At the ML-HSE06+SOC level, In0.125Al0.875P/Al0.875Ga0.125As on AlAs0.875Sb0.125(001) (remark: this method failed a lab check) shows a hole barrier from the first layer into the second of -0.32 eV.

According to ML-HSE06+SOC, the Al0.5Ga0.5As0.625Sb0.375/CdSTe (25% Te) heterojunction grown on InP(001) (remark: this method failed a lab check) has a hole barrier from the first layer into the second of 0.83 eV.

According to ML-HSE06+SOC, the AlGaSb (62.5% Al)/In0.0625Ga0.9375As0.4375Sb0.5625 heterojunction grown on InAs0.0625P0.9375(001) (remark: this method failed a lab check) has a hole barrier from the first layer into the second of 0.12 eV.

According to ML-HSE06+SOC, the AlAsSb (37.5% Sb)/In0.625Ga0.375As0.1875P0.8125 heterojunction grown on In0.25Ga0.75As(001) (remark: this method failed a lab check) has a hole barrier from the first layer into the second of 0.37 eV.

According to ML-HSE06+SOC, the AlGaAs (31.25% Al)/AlGaAs (50% Al) heterojunction grown on InP(001) (remark: this method failed a lab check) has a hole barrier from the first layer into the second of 0.11 eV.

According to ML-HSE06+SOC, the InSb/In0.75Al0.25As0.125Sb0.875 heterojunction grown on In0.9375Ga0.0625Sb(001) (remark: this method failed a lab check) has a hole barrier from the first layer into the second of 0.07 eV.

At the ML-HSE06+SOC level, In0.125Al0.75Ga0.125As/AlAs0.625Sb0.375 on GaAs(001) (remark: this method failed a lab check) shows a hole barrier from the first layer into the second of -0.52 eV.

At the ML-HSE06+SOC level, the ZnSe/GaAsSb (18.75% Sb) heterojunction grown on GaAs0.25P0.75(001) (remark: this method failed a lab check) shows a hole barrier from the first layer into the second of -1.27 eV.

According to ML-HSE06+SOC, the InAlAs (81.25% In)/GaSb heterojunction grown on InP(001) (remark: this method failed a lab check) has a hole barrier from the first layer into the second of -0.86 eV.

At the ML-HSE06+SOC level, the Al0.5Ga0.5As0.8125Sb0.1875/SiGe (31.25% Ge) heterojunction grown on GaAs(110) (remark: this method failed a lab check) shows a hole barrier from the first layer into the second of -0.06 eV.

At the ML-HSE06+SOC level, the ZnCdSe (56.25% Zn)/MgSTe (37.5% Te) heterojunction grown on Zn0.625Cd0.375Se(001) (remark: this method failed a lab check) shows a hole barrier from the first layer into the second of -0.08 eV.

According to ML-HSE06+SOC, the AlGaP (12.5% Al)/Al0.5Ga0.5As0.0625P0.9375 heterojunction grown on GaAs(001) (remark: this method failed a lab check) has a hole barrier from the first layer into the second of 0.21 eV.

According to ML-HSE06+SOC, the GeSn (12.5% Sn)/AlAsSb (43.75% Sb) heterojunction grown on Si0.25Ge0.75(001) (remark: this method failed a lab check) has a hole barrier from the first layer into the second of 0.78 eV.

At the ML-HSE06+SOC level, the Hg0.0625Zn0.9375S0.375Te0.625/InAs heterojunction grown on InP(001) (remark: this method failed a lab check) shows a hole barrier from the first layer into the second of -0.37 eV.

At the ML-HSE06+SOC level, AlAs0.0625Sb0.9375/In0.4375Ga0.5625As0.75Sb0.25 on GaSb(110) (remark: this method failed a lab check) shows a hole barrier from the first layer into the second of -0.13 eV.

According to ML-HSE06+SOC, the CdZnO (12.5% Cd)/MgZnO (6.25% Mg) heterojunction grown on ZnO(10−10) (remark: this method failed a lab check) has a hole barrier from the first layer into the second of 0.09 eV.

At the ML-HSE06+SOC level, InAs/In0.1875Al0.8125As0.1875Sb0.8125 on InP(001) (remark: this method failed a lab check) shows a hole barrier from the first layer into the second of -0.31 eV.

According to ML-HSE06+SOC, the InGaAs (75% In)/InAsP (50% P) heterojunction grown on GaAs(001) (remark: this method failed a lab check) has a hole barrier from the first layer into the second of 0.21 eV.

According to ML-HSE06+SOC, GaSb/AlAs0.375Sb0.625 on GaSb(001) (remark: this method failed a lab check) has a hole barrier from the first layer into the second of 0.56 eV.

At the ML-HSE06+SOC level, the SiGe (62.5% Ge)/SiGe (21.875% Ge) heterojunction grown on Si0.21875Ge0.78125(001) (remark: this method failed a lab check) shows a hole barrier from the first layer into the second of 0.21 eV.

According to ML-HSE06+SOC, the InGaAs (37.5% In)/Hg0.25Cd0.1875Mg0.5625S heterojunction grown on InP(110) (remark: this method failed a lab check) has a hole barrier from the first layer into the second of 1.56 eV.

At the ML-HSE06+SOC level, InAs/Cd0.8125Mg0.1875S0.5625Se0.4375 on In0.75Al0.25As(001) (remark: this method failed a lab check) shows a hole barrier from the first layer into the second of 1.24 eV.

At the ML-HSE06+SOC level, the InAlAs (81.25% In)/In0.375Al0.625As0.5Sb0.5 heterojunction grown on InP(001) (remark: this method failed a lab check) shows a hole barrier from the first layer into the second of -0.30 eV.

According to ML-HSE06+SOC, the GaP/InGaAs (6.25% In) heterojunction grown on GaAs(001) (remark: this method failed a lab check) has a hole barrier from the first layer into the second of -0.31 eV.